Crystal & Method & Remark & n-type Schottky barrier height [eV] \\
\hline
single-layer Sb2Te3 supported on Fe (110) & ML-r2SCAN+rVV10 with HSE06 band edges & this method failed a lab check & -0.25 \\
single-layer SnS2 supported on CoSi2 (111) & ML-r2SCAN+rVV10 with HSE06 band edges & this method failed a lab check & 0.15 \\
single-layer α-In2Se3 (octahedral In down) supported on Co (0001) & ML-r2SCAN+rVV10 with HSE06 band edges & this method failed a lab check & -0.31 \\
monolayer Sb2Te3 on NiTe2 & ML-r2SCAN+rVV10 with HSE06 band edges & this method failed a lab check & 0.04 \\
single-layer α-In2Se3 (tetrahedral In down) supported on Pd (110) & ML-r2SCAN+rVV10 with HSE06 band edges & this method failed a lab check & 0.51 \\
single-layer phosphorene supported on Mo (111) & ML-r2SCAN+rVV10 with HSE06 band edges & this method failed a lab check & 0.85 \\
single-layer PtS2 supported on Co (10-10) & ML-r2SCAN+rVV10 with HSE06 band edges & this method failed a lab check & 1.31 \\
single-layer WS2 supported on MoSi2 (110) & ML-r2SCAN+rVV10 with HSE06 band edges & this method failed a lab check & 0.47 \\
single-layer WSi2N4 supported on IrTe2 & ML-r2SCAN+rVV10 with HSE06 band edges & this method failed a lab check & 1.99 \\
single-layer GaS supported on Pt (100) & ML-r2SCAN+rVV10 with HSE06 band edges & this method failed a lab check & 1.11 \\
single-layer antimonene supported on TiC (100) & ML-r2SCAN+rVV10 with HSE06 band edges & this method failed a lab check & 0.86 \\
single-layer α-In2Se3 (octahedral In down) supported on Td-MoTe2 & ML-r2SCAN+rVV10 with HSE06 band edges & this method failed a lab check & -0.18 \\
single-layer Bi2Se3 supported on Nb (110) & ML-r2SCAN+rVV10 with HSE06 band edges & this method failed a lab check & -0.42 \\
single-layer α-In2Se3 (octahedral In down) supported on 1T-TaS2 & ML-r2SCAN+rVV10 with HSE06 band edges & this method failed a lab check & 0.01 \\
monolayer ZrS3 on Pd(111) & ML-r2SCAN+rVV10 with HSE06 band edges & this method failed a lab check & 0.43 \\
monolayer WSe2 on RuAl(110) & ML-r2SCAN+rVV10 with HSE06 band edges & this method failed a lab check & 0.86 \\